These calculated values have been blurred a little, so none is exact

1. 4H-silicon carbide (P6_3mc), S_{C}-P_{C} associate: approximate HSE06 binding energy Eb (positive = bound) for (P_{C}-S_{C})^2+ from P_{C}^1+ + S_{C}^1+ -0.42 eV
2. monoclinic HfO2 (P21/c), Ca on Hf's site next to Sr on Hf's site: approximate HSE06 (remark: the host may rearrange around Ca_Hf–Sr_Hf(0); the host may rearrange around Ca_Hf(0); the host may rearrange around Sr_Hf(0)) binding energy Eb (positive = bound) for (Ca_{Hf}-Sr_{Hf})^0 from Ca_{Hf}^0 + Sr_{Hf}^0 0.72 eV
3. alpha-Al2O3 (R-3c), C on O's site next to F on O's site: approximate HSE06 binding energy Eb (positive = bound) for (C_{O}-F_{O})^1+ from C_{O}^0 + F_{O}^1+ -0.12 eV
4. monoclinic zirconia (P2_1/c), H_{i}-V_{O} associate: approximate HSE06 binding energy Eb (positive = bound) for Fermi level at the host's own trapped hole's level -0.1 eV
5. wurtzite gallium nitride, vacancy-assisted diffusion of substitutional B on Ga sites, triply negative: approximate r²SCAN migration barrier for 3D diffusion 2.21 eV
6. HfZrO4 (Pc), Al on Zr's site next to N on O's site, an ordered alloy: approximate HSE06 (remark: the host may rearrange around Al_Zr–N_O(+4); the host may rearrange around N_O(+5); N_O(+5) may not be converged) binding energy Eb (positive = bound) for (Al_{Zr}-N_{O})^4+ from Al_{Zr}^1- + N_{O}^5+ 2.72 eV
7. bixbyite In2O3 (Ia-3), Si on In's site next to Ti on In's site: approximate HSE06 binding energy Eb (positive = bound) for (Si_{In}-Ti_{In})^2+ from Si_{In}^1+ + Ti_{In}^1+ -0.12 eV
8. α-quartz silica (P3_221), V_{Si}-C_{Si} associate: approximate HSE06 (remark: C_Si–v_Si(0) may not be converged; C_Si–v_Si can rearrange into a lower defect) binding energy Eb (positive = bound) for (C_{Si}-V_{Si})^0 from C_{Si}^0 + V_{Si}^0 0.54 eV